Approximate values: calculated results with some random noise added.

The valence band lineup (Hg0.125Cd0.875Te measured from CdTe) obtained with approximate HSE06 with spin–orbit coupling for the HgxCd1−xTe (x = 0.125)/CdTe interface on CdTe(001) is 0.2 eV.
Method: approximate r²SCAN+rVV10; property: unrelaxed W_sep; structure: the Re (10-10)/single-layer PbI2 contact; value: about 1.0 J/m2.
Next is Ga_Ge at the a-Ti0.50(Si,Ge)0.50/Si0.5Ge0.5 contact (plane 4, site 3, 1 Ge + 3 Si neighbours, sample 2), where approximate r²SCAN (VASP, relaxed) puts the ΔE_seg (bulk reference) at -0.49 eV.
The approximate DFT-HSE06 data give the metastable (2−/−) charge transition level below the CBM for the C–Si complex (CO–SiHf) in monoclinic HfZrO4 (Pc, ordered alloy) as 2.06 eV.
Question: For the H–O complex (H_i–O_i) in quartz (SiO2) (P3221), what is the binding energy for (H_i-O_i)′ from H_i^{•} + O_i′′ (positive means attraction) in approximate DFT-r2SCAN? Answer: 3.72 eV.
For the unrelaxed W_sep of monolayer MoTe2 on VN(100), approximate r²SCAN+rVV10 yields about 0.62 J/m2.
Note on Pd alloyed with B (T = 450 K): segregation energy at the most favorable site with approximate DFT-r2SCAN is about -0.52 eV.
The approximate DFT-HSE06 data give the change in band lineup (In0.5Al0.5P minus In0.5Ga0.5P) for Sc substituting for Al, Ga or In at the In0.5Al0.5P/In0.5Ga0.5P(001) interface (1.55 x 10^14 cm^-2) as 0.01 eV.
The predicted (2−/−) charge transition level above the VBM for the Mg–Li complex (Mg_Hf–Li_i) in monoclinic HfO2 (P21/c) (remark: at or just beyond a band edge in HSE06), using approximate DFT-r2SCAN, is 4.55 eV.
Next is the C–Mo complex (CO–MoIn) in bixbyite In2O3 (remark: the host may rearrange around C_O–Mo_In(+8); C_O–Mo_In(+8) may not be converged; C_O–Mo_In(+6) has rearranged away from the named sites; C_O–Mo_In(+6) may not be converged; the host may rearrange around C_O–Mo_In(+6); a level of C_O–Mo_In may be missing), where approximate DFT-HSE06 puts the (6+/8+) charge transition level above the VBM at about 0.4 eV.
For a system consisting of diffusion of interstitial Ca in zinc-blende GaAs (F-43m, q=+2), the approximate DFT-r2SCAN migration barrier in all three dimensions is about 1.6 eV.
At the approximate r²SCAN with HSE06 band edges level, the ΦBp for the β-Ga2O3 (001)–PdAs2 interface (remark: this method failed its lab check) is about 2.91 eV.
